Au solute in Al at 700 K | ML-r²SCAN | free energy of segregation to grain boundaries -0.44 eV
Mg solute in Mo at 600 K | ML-r²SCAN | free energy of segregation to grain boundaries -0.52 eV
Ca in Rh at 650 K | ML-r²SCAN | free energy of segregation to grain boundaries -1.21 eV
C solute in Rh at 600 K | ML-r²SCAN | free energy of segregation to grain boundaries -0.75 eV
Ta solute in Ti at 800 K | ML-r²SCAN | free energy of segregation to grain boundaries -0.21 eV
Ca in Cu at 700 K | ML-r²SCAN | free energy of segregation to grain boundaries -1.35 eV
K solute in Co at 600 K | ML-r²SCAN | free energy of segregation to grain boundaries -1.88 eV
P solute in Cu at 550 K | ML-r²SCAN | free energy of segregation to grain boundaries -0.87 eV
Ga solute in Au at 850 K | ML-r²SCAN | free energy of segregation to grain boundaries -0.29 eV
I solute in Mo at 450 K | ML-r²SCAN | free energy of segregation to grain boundaries -1.77 eV
Sn solute in Al at 900 K | ML-r²SCAN | free energy of segregation to grain boundaries -0.64 eV
arsenic in hexagonal close-packed cobalt at 550 K | ML-r²SCAN | free energy of segregation to grain boundaries -0.51 eV
Ba solute in Cu at 450 K | ML-r²SCAN | free energy of segregation to grain boundaries -2.33 eV
Ta in Pd at 400 K | ML-r²SCAN | free energy of segregation to grain boundaries -0.08 eV
Cr solute in W at 600 K | ML-r²SCAN | free energy of segregation to grain boundaries -0.62 eV
Tc solute in Au at 850 K | ML-r²SCAN | free energy of segregation to grain boundaries -0.10 eV
H solute in Ru at 900 K | ML-r²SCAN | free energy of segregation to grain boundaries -0.48 eV
Ca solute in Pt at 750 K | ML-r²SCAN | free energy of segregation to grain boundaries -0.77 eV
Tl in Ru at 600 K | ML-r²SCAN | free energy of segregation to grain boundaries -0.96 eV
C in W at 900 K | ML-r²SCAN | free energy of segregation to grain boundaries -2.78 eV
phosphorus in hexagonal close-packed cobalt at 450 K | ML-r²SCAN | free energy of segregation to grain boundaries -0.83 eV
Sc solute in Cu at 650 K | ML-r²SCAN | free energy of segregation to grain boundaries -0.81 eV
Ga solute in Cu at 800 K | ML-r²SCAN | free energy of segregation to grain boundaries -0.22 eV
P in Ni at 550 K | ML-r²SCAN | free energy of segregation to grain boundaries -1.05 eV